Task: estimate the ML-r2SCAN result for W2RuN in P-6m2.
Answer: formation energy -0.24 eV per atom

Q: What does ML-r2SCAN give for BaAlInPd19 in P4mm?
A: The resistivity at 300 K is 30.6 μΩ cm.

Q: What does ML-r2SCAN and r2SCAN+rVV10 give for CsSm2AgSe4 in P21/c?
A: The electronic permittivity is 6.22.

Q: What does ML-LDA give for monoclinic Sr4Mg2Al6B2C in Cm?
A: The formation energy is -0.17 eV per atom.

Task: estimate the ML-r2SCAN result for trigonal Ca5V4O15 in P321.
Answer: electronic permittivity by r2SCAN 4.39

Task: estimate the ML-r2SCAN result for non-crystalline silicon scandium oxide (Si0.85Sc0.15O1.925) (remark: a learned potential made the glass).
Answer: formation energy -3.00 eV/atom

Q: What does ML-r2SCAN give for orthorhombic SiMo3Pt2C2N in Cmcm?
A: The resistivity at 300 K is 40.5 μΩ cm.

Task: estimate the ML-r2SCAN result for orthorhombic Cs3PS4 in Pnma.
Answer: bulk modulus 16.2 GPa

Task: estimate the ML-r2SCAN result for tetragonal ThCr2Si2 in I4/mmm.
Answer: formation energy -0.53 eV per atom

Task: estimate the ML-r2SCAN result for the Ir_Ru + Ru_Ir antisite pair in orthorhombic Ru7IrS16 in Immm (charge: 0).
Answer: energy to exchange two nearby atoms 0.03 eV

Q: What does ML-r2SCAN give for orthorhombic Sr12ZnIn2 in Cmmm?
A: The shear modulus is 9.4 GPa.

Q: What does ML-HSE06 give for orthorhombic SrVO3 in Pnma?
A: The electronic permittivity is 5.53.